Estimates from a network trained on simulations for materials that may not exist (not calculations).

ML-r2SCAN run on NbRh₂Ge₃ in Pmc2₁, no. 26 finished: density = 9.1 g/cm³
ML-r2SCAN run on Y₃CoIn in C2/m, no. 12 finished: density = 5.66 g/cm³
ML-r2SCAN run on Ac₁₃Re₃Si₈O₃₆ in P1, no. 1 finished: density = 8.00 g/cm³
ML-r2SCAN run on W₂₃TcBa₄₈ in C222, no. 21 finished: density = 5.58 g/cm³